ML-r2SCAN+rVV10 gives SrP2O6 (strontium metaphosphate) (space group C222, #21) a formation energy of -2.76 eV per atom.
ML-r2SCAN+rVV10 gives Fm-3m Al(100) on C2221 Y3TaO7(010) (remark: this method failed a lab check) a work of separation of 0.88 J/m².
ML-r2SCAN+rVV10, without spin-orbit coupling, over all directions gives Hf3Rb2Te7 (space group P63/m, #176) a mean electron effective mass of 0.62 electron masses.
ML-BEEF-vdW, on RPBE's structures gives Co2CaAs2(001) surface (space group I4/mmm, #139) an adsorption energy of CO by BEEF-vdW of -0.78 eV.
ML-DD-RSH-CAM gives a fluorine dopant on a sulfur site (FS) in BS (boron monosulfide) (space group R-3m, #166) (remark: further charges may be stable) a transition level above valence band (0/-1) of 2.30 eV.
ML-r2SCAN+rVV10 gives a-Al0.8Ti0.2O1.6 (remark: a learned potential made the glass) a formation energy of -3.25 eV/atom.
an ML model of a dielectric-dependent hybrid + SOC gives the KxAg1−xNbO3 (x = 0.5)–BaxSr1−xTiO3 (x = 0.5) heterointerface grown on AgNbO3(001) (remark: this method failed a lab check) an electron barrier from the first layer into the second of 0.50 eV.
ML-HSE06 predicts that TaGaCd2O6 (space group I4/m, #87) has an electronic permittivity of 4.55.